A fitted model's guesses for real and hypothetical materials (not simulated directly)

Crystal, Space group, Theory, ε2^inter(5 eV)
intermetallic Hf4RuZn, P4/mmm, ML-r2SCAN meta-GGA, 9.8
yttrium tungsten carbide Y2WC2, P42/mnm, ML-r2SCAN meta-GGA, 8.19